Values estimated by a neural network:

ML-r2SCAN+rVV10 run on NaYS2 (R-3m) finished: B0 = 52 GPa
ML-r2SCAN run on MnPd5Pt2 (Pbam) finished: B0 = 190 GPa
ML-r2SCAN run on HfScGaC (Pm) finished: B0 = 120 GPa
ML-r2SCAN run on Li5Mg9In2BRh4 (Cmmm) finished: B0 = 60 GPa